| crystal | space group | method | pressure derivative of the band gap [meV/GPa] |
|---|---|---|---|
| In7Sn9SbSeS20 | P-3 | ML-r²SCAN+rVV10 | -57 |